Learned estimates of DFT results for possibly hypothetical materials:

[ML-r2SCAN+U] tetragonal Fe2 Ge1 Mg3 O12 Zr2 in I41/acd, no. 142: electron effective mass = 23.3 m_e
[ML-r2SCAN] amorphous Fe69Co17Y9B5 (remark: a learned potential made the glass): formation energy = 0.08 eV/atom